Rough figures, taken from calculations and perturbed at random

approximate HSE06 run on wurtzite AlN (P63mc), zinc on the aluminum site next to the aluminum vacancy (remark: Zn_Al–v_Al can rearrange into a lower defect; v_Al can rearrange into a lower defect) finished: binding energy (positive if they attract) (Zn_Al(-1) + v_Al(-1) → Zn_Al–v_Al(-2)) = -0.23 eV